A fitted model's guesses for materials that may not exist (not first-principles results)

According to ML-r2SCAN+rVV10, a TaTe₄(100) [P4/mcc]/Ba₃As₁₄(001) [P2₁/c] stack (remark: this method failed a lab check) has a W_sep of 0.3 J m⁻².
According to ML-r2SCAN+rVV10, a LaCuO₃(011̄2) [R3̄c]/V₃Sn(100) [Pm3̄n] stack (remark: this method failed a lab check) has a W_sep of 6.4 J m⁻².
At the ML-r2SCAN+rVV10 level, a NbSe₂(0001) [P6₃/mmc]/NiAs(101̄0) [P6₃/mmc] stack (remark: this method failed a lab check) shows a W_sep of 0.5 J m⁻².
According to ML-r2SCAN+rVV10, a ZnAl₂S₄(110) [Fd3̄m]/SrBi₂O₄(100) [C2/m] stack, fit 2 (remark: this method failed a lab check) has a W_sep of 0.4 J m⁻².
According to ML-r2SCAN+rVV10, a Ti₉Se₂(010) [Pbam]/Ag(111) [Fm3̄m] stack, fit 2 (remark: this method failed a lab check) has a W_sep of 1.9 J m⁻².
At the ML-r2SCAN+rVV10 level, a Sc₂C(011̄1) [P3̄m1]/Au(110) [Fm3̄m] stack (remark: this method failed a lab check) shows a W_sep of 3.1 J m⁻².
According to ML-r2SCAN+rVV10, a ZnWO₄(110) [P2/c]/Ga₂AsP(001) [P4̄m2] [zincblende (100)] stack (remark: this method failed a lab check) has a W_sep of 0.7 J m⁻².
At the ML-r2SCAN+rVV10 level, a Ti₅Si₃(101̄0) [P6₃/mcm]/TaGe(001) [Pnma] stack (remark: this method failed a lab check) shows a W_sep of 3.8 J m⁻².
According to ML-r2SCAN+rVV10, a CsS(010) [Immm]/CuGaSe₂(110) [I4̄2d] stack (remark: this method failed a lab check) has a W_sep of 0.5 J m⁻².
According to ML-r2SCAN+rVV10, a Sr₂Si(100) [Pnma]/LaCuO₃(011̄2) [R3̄c] stack (remark: this method failed a lab check) has a W_sep of 4.3 J m⁻².
At the ML-r2SCAN+rVV10 level, a RhTe(101̄0) [P6₃/mmc]/Bi₂MgO₆(100) [P4₂/mnm] stack (remark: this method failed a lab check) shows a W_sep of 1.3 J m⁻².
At the ML-r2SCAN+rVV10 level, an AlGa₃N₄(010) [Cm] [wurtzite (11-20)]/BiFeO₃(112̄0) [R3c] stack (remark: this method failed a lab check) shows a W_sep of 2.5 J m⁻².
According to ML-r2SCAN+rVV10, a HfS₂(0001) [P3̄m1]/CoO(100) [Fm3̄m] stack (remark: this method failed a lab check) has a W_sep of 0.6 J m⁻².
According to ML-r2SCAN+rVV10, Pm-3m HoRh(111) on I41/amd MoB(001), fit 2 (remark: this method failed a lab check) has a W_sep of 3.7 J m⁻².
At the ML-r2SCAN+rVV10 level, a CaSnO₃(001) [Pnma]/Ag₂BaSnSe₄(001) [I222] stack (remark: this method failed a lab check) shows a W_sep of 0.8 J m⁻².
At the ML-r2SCAN+rVV10 level, a La₂O₂Se(011̄1) [P3̄m1]/Cr₃C₂(001) [Pnma] stack (remark: this method failed a lab check) shows a W_sep of 1.8 J m⁻².